Surrogate-model predictions

ML-predicted r2SCAN+rVV10 predicts that hexagonal Re(0001)/cubic Mo3Ga(110) has a work per unit area to separate the interface into two free surfaces of 5.21 J/m^2.